Approximate values: calculated results with some random noise added.

Approximate PBE0 predicts the (-1/0) thermodynamic transition level above the valence band edge for N on O's site in bixbyite In2O3 (Ia-3) to be 2.09 eV.
For Pb substituting for Ge or Si at the Si$_{0.75}$Ge$_{0.25}$/Si(110) heterointerface (1.19×10¹⁴/cm²) (remark: the alloy is an ordered stand-in), the approximate HSE06 impurity energy at the interface relative to the Si interior is 0.03 eV.
This section concerns a Σ19(331) grain boundary in Ir with P at interstitial site 1, whose ΔE$_{seg}$ per defect in approximate HSE06 (VASP, on a learned potential's structure, coarse mesh) is about -2.5 eV.
Entry for a fluorine-for-oxygen substitution neighboring a nitrogen-for-oxygen substitution (FO–NO) in A-type lanthanum sesquioxide (remark: the host may rearrange around F_O–N_O(+6); F_O–N_O(+6) may not be converged; the host may rearrange around N_O(+5); N_O(+5) may not be converged): approximate HSE06 binding energy for ($\mathrm{F_{O}}$-$\mathrm{N_{O}}$)[+6] formed from $\mathrm{F_{O}}$[+1] + $\mathrm{N_{O}}$[+5] (positive = bound) = about -0.63 eV.
Approximate HSE06 puts the binding energy for neutral defects (positive = bound) for a chlorine-for-oxygen substitution neighboring a nitrogen-for-oxygen substitution (ClO–NO) in monoclinic zirconium(IV) oxide at about 3.90 eV.
Within approximate r2SCAN+rVV10 with HSE06 band edges, the band offset CBM(top layer) − CBM(bottom layer) for PtSeS/WSi$_2$N$_4$ bilayer comes to about -1.34 eV.
